Predictions of a model fitted to DFT for materials that may not exist (not simulated directly):

Calculations on the palladium copper antimonide Pd<sub>6</sub>CuSb<sub>2</sub> (P4<sub>2</sub>/mnm) with ML-r²SCAN yield a cohesive energy including spin-orbit coupling of 4.09 eV per atom.
Calculations on the strontium nickel antimonide Sr<sub>3</sub>Ni<sub>2</sub>Sb<sub>4</sub> (C2/m) with ML-r2SCAN+rVV10 yield a cohesive energy including spin-orbit coupling of 3.71 eV per atom.
Calculations on intermetallic Ba<sub>2</sub>Au<sub>2</sub>Al (C2/m) with ML-r²SCAN yield a cohesive energy including spin-orbit coupling of 3.63 eV per atom.
Calculations on ZnCu2Sn (P63/mmc) with ML-r²SCAN yield a cohesive energy including spin-orbit coupling of 3.00 eV per atom.
With ML-r2SCAN+rVV10, we obtain for La<sub>3</sub>Lu<sub>6</sub>MgInTe<sub>16</sub> (P-1) a cohesive energy including spin-orbit coupling of 4.38 eV per atom.
With ML-r²SCAN, we obtain for intermetallic La<sub>3</sub>ScAl<sub>2</sub>Pt<sub>18</sub> (Pmm2) a cohesive energy including spin-orbit coupling of 5.69 eV per atom.
Calculations on Cr<sub>3</sub>Ni<sub>15</sub>Ag<sub>7</sub>Rh<sub>18</sub>Au (Cmmm) with ML-r²SCAN yield a cohesive energy including spin-orbit coupling of 4.44 eV per atom.
Calculations on intermetallic Y<sub>3</sub>Mo<sub>7</sub>Sn<sub>3</sub> (P6<sub>3</sub>/m) with ML-r²SCAN yield a cohesive energy including spin-orbit coupling of 4.90 eV per atom.
Calculations on the calcium ruthenium antimonide CaRuSb<sub>2</sub> (Cmcm) with ML-r²SCAN yield a cohesive energy including spin-orbit coupling of 3.86 eV per atom.
With ML-r²SCAN, we obtain for Cu3SiAg2Ir8Au (P-1) a cohesive energy including spin-orbit coupling of 5.11 eV per atom.
Calculations on intermetallic V<sub>4</sub>Hf<sub>4</sub>Mo<sub>5</sub> (C2/m) with ML-r²SCAN yield a cohesive energy including spin-orbit coupling of 5.53 eV per atom.
Calculations on intermetallic Sc<sub>4</sub>CuAg (P4/mmm) with ML-r²SCAN yield a cohesive energy including spin-orbit coupling of 3.98 eV per atom.